These calculated values have been blurred a little, so none is exact

compound, case, theory, charge-conserving binding energy for F_O(+1) + Si_Hf(0) → F_O–Si_Hf(+1) [eV]
polar orthorhombic HfO2, F_O-Si_Hf complex, approximate HSE06, 0.97